Surrogate-model predictions

Task: estimate the estimated r2SCAN+rVV10 result for P-31m CdAs2O6(10-12) on Fm-3m CaO(100).
Answer: work of separation (WoS) 1.07 J m-2

Q: What does estimated r2SCAN+rVV10 give for ScRh3 (100)/Cu2CdGeTe4 (001) (remark: this method failed a lab check: work of separation)?
A: The work of separation (WoS) is 2.66 J m-2.

Task: estimate the estimated r2SCAN+rVV10 result for Pt2Ge3 (100)/Ni3C (10-14).
Answer: work of separation (WoS) 3.81 J m-2

Q: What does estimated r2SCAN+rVV10 give for R-3m CuGaO2(01-12) on I4/mmm Ca4Bi2O(001)?
A: The work of separation (WoS) is 0.77 J m-2.

Q: What does estimated r2SCAN+rVV10 give for YGe3 (010)/Mo2B (001)?
A: The work of separation (WoS) is 4.61 J m-2.

Q: What does estimated r2SCAN+rVV10 give for Ba3P2O8 (0001)/SrZnO2 (001)?
A: The work of separation (WoS) is 0.63 J m-2.

Task: estimate the estimated r2SCAN+rVV10 result for YbIn (110)/RbTmO2 (10-14) (remark: this method failed a lab check: work of separation).
Answer: work of separation (WoS) 1.12 J m-2

Task: estimate the estimated r2SCAN+rVV10 result for Ni3P (100)/Ta2Si (211).
Answer: work of separation (WoS) 4.32 J m-2

Task: estimate the estimated r2SCAN+rVV10 result for Pm-3m CoGa(110) on Pm-3m PrB6(111).
Answer: work of separation (WoS) 2.11 J m-2

Q: What does estimated r2SCAN+rVV10 give for TiTe2 (0001)/CaZnF4 (112) (remark: this method failed a lab check: work of separation)?
A: The work of separation (WoS) is 0.29 J m-2.

Q: What does estimated r2SCAN+rVV10 give for Fd-3m LiGa(110) on R-3c LaAlO3(11-20) (remark: this method failed a lab check: work of separation)?
A: The work of separation (WoS) is 1.06 J m-2.

Task: estimate the estimated r2SCAN+rVV10 result for ZrNi3 (10-10)/Hf (0001).
Answer: work of separation (WoS) 4.86 J m-2